Estimated by a model fitted to DFT

## α-Al2O3 (R-3c), C_Al-Na_Al pair
surrogate HSE06 results
binding energy of the complex formed via C_Al(-3) + Na_Al(-2) → C_Al–Na_Al(-5): -1.42 eV

## zinc-blende InP, F_i defect immediately neighbouring a single Cd atom replacing In
surrogate HSE06 results
remark: shallow levels aren't counted
0/-2 charge-state transition energy above the VBM: 0.73 eV

## anatase (titanium dioxide), Fe substitutional on Ti adjacent to a vanadium interstitial
ML-HSE06 results
remark: shallow levels aren't counted
(4+/3+) charge transition level above the VBM: 0.67 eV

## orthorhombic YF3, interstitial As atoms with charge +5
ML-predicted r2SCAN results
kinetic barrier to long-range diffusion: 2.22 eV

## h-BN (P63/mmc), N on B's site next to Re on B's site
ML-predicted HSE06 results
remark: shallow levels aren't counted
+2/+1 charge-state transition energy above the VBM: 1.71 eV

## CaF2 (Fm-3m), 1NN complex of a vacant F site with the Ti_Ca substitutional defect
ML-HSE06 results
binding energy when E_F lies at the conduction band's bottom: 0.19 eV

## HfZrO4 (Pc), first-neighbour pair formed by a single B atom replacing Hf and Ga occupying one Hf site, an ordered alloy
surrogate HSE06 results
remark: shallow levels aren't counted
position of the +1/0 level above the VBM: 0.76 eV

## rhombohedral LaAlO3, complex of C on the Al site and Ge replacing an Al atom
ML-estimated HSE06 results
binding energy of the complex formed via C_Al(+1) + Ge_Al(+1) → C_Al–Ge_Al(+2): 0.09 eV

## zinc-blende GaP (F-43m), interstitial O atom with the Ca_Ga substitutional defect as its nearest neighbour
estimated HSE06 results
binding energy (positive if they attract) (Ca_Ga(-1) + O_i(0) → Ca_Ga–O_i(-1)): 0.28 eV

## w-AlN, complex of the Fe_Al substitutional defect and an interstitial Cr atom at nearest-neighbour separation
surrogate HSE06 results
Fermi-level-dependent binding energy at the conduction band's bottom: 0.89 eV

## polar orthorhombic HfO2, nearest-neighbor pair of carbon at an oxygen site and boron substituting for hafnium
surrogate HSE06 results
binding energy (positive if they attract) (B_Hf(-1) + C_O(+4) → B_Hf–C_O(+3)): 4.32 eV

## 4H-SiC, Zn on the C site paired with a vacant C site
estimated HSE06 results
remark: shallow levels aren't counted
transition level above valence band (0/-1): 2.31 eV

## rutile SnO2, In_Sn-Ti_Sn pair
ML-HSE06 results
remark: shallow levels aren't counted
transition level above valence band (+1/0): 0.45 eV

## ceria (CeO2) (Fm-3m), F at an interstitial site next to P at a site normally held by Ce
ML-estimated HSE06 results
neutral-state association energy: 3.01 eV

## ZrO2 (P42/nmc), Ti_Zr bound to a nearest-neighbour Zr vacancy, q = -4, tetragonal
estimated r2SCAN results
hopping barrier for long-range diffusion: 2.95 eV

## hexagonal La2O3, Al_La substitutional defect next to an extra Cu atom between lattice sites
ML-predicted HSE06 results
binding energy for Al_La(+1) + Cu_i(+2) → Al_La–Cu_i(+3): 0.7 eV

## Si (Fd-3m), Ni_int carrying total charge +2, diamond-cubic
estimated r2SCAN results
rate-limiting migration barrier: 0.59 eV

## α-BeO, one In atom in place of a host Be atom directly beside F substituting for O
ML-HSE06 results
binding energy of the pair in charge state -2: 2.9 eV

## ZrSiO4 (I41/amd), migration of interstitial Ga, zircon-type, charge +3
estimated r2SCAN results
migration energy: 0.3 eV

## rutile GeO2, nearest-neighbor pair of interstitial Cr and substitutional As on the O sublattice
estimated HSE06 results
remark: shallow levels aren't counted
transition level above valence band (+3/+2): 1.13 eV

## 2H-MoS2, Se on S's site next to Si on Mo's site
ML-HSE06 results
binding energy (Fermi level at mid-gap): 0 eV

## monoclinic Ga2O3, Zn substituting for Ga beside In in place of one Ga atom
surrogate HSE06 results
binding energy (positive if they attract) (In_Ga(0) + Zn_Ga(0) → In_Ga–Zn_Ga(0)): 0.03 eV

## garnet Y3Al5O12, Ni(i) in charge state +1
ML-predicted r2SCAN results
hopping barrier for long-range diffusion: 0.48 eV

## Ge (germanium), pair made of a magnesium substitutional and a vanadium substitutional
ML-predicted HSE results
pairing energy (energy cost of separating the pair) for neutral defects: 1.7 eV

## tetragonal SrTiO3, substitutional I on the O sublattice next to Sn substituting for Ti
ML-predicted HSE06 results
binding energy, neutral complex from neutral partners: -0.16 eV

## bixbyite Sc2O3, complex of silicon on the oxygen site and titanium at a scandium site
ML-predicted HSE06 results
binding energy for Si_O(-2) + Ti_Sc(+1) → Si_O–Ti_Sc(-1): 1.93 eV

## MgO (Fm-3m), substitutional Zr on the Mg sublattice next to a Cu interstitial
ML-predicted HSE06 results
remark: shallow levels aren't counted
transition level above valence band (+2/+1): 4.66 eV

## wurtzite GaN, Mn-on-Ga substitution directly beside one Ni atom in an interstitial position
surrogate HSE06 results
binding energy of the +2 complex: 0.57 eV

## ZB GaAs, interstitial K atom paired with substitutional Te on the As site at nearest-neighbour distance
surrogate HSE06 results
remark: shallow levels aren't counted
+2/0 level relative to the VBM: 1.29 eV

## diamond, B-on-C substitution paired with Cl at an interstitial site at nearest-neighbour distance
surrogate HSE06 results
binding energy of the pair in charge state -1: 0.6 eV

## In2O3 (Ia-3), Cd on the In site paired with a In vacancy, q = -4, bixbyite
ML-estimated HSE06 results
kinetic barrier to long-range diffusion: 2.02 eV

## SiGe, ordered as zinc blende (the real alloy is random), single Sb atom replacing Si immediately neighbouring an extra F atom between lattice sites
surrogate HSE06 results
energy lowering upon pairing, Sb_Si(+1) + F_i(-1) → Sb_Si–F_i(0): 0.41 eV